Surrogate-model predictions

With ML-estimated HSE, we obtain for a Mg–Ba defect pair (MgLa–BaLa) in A-La2O3 an association energy (E_F at midgap, positive if bound) of 0.13 eV.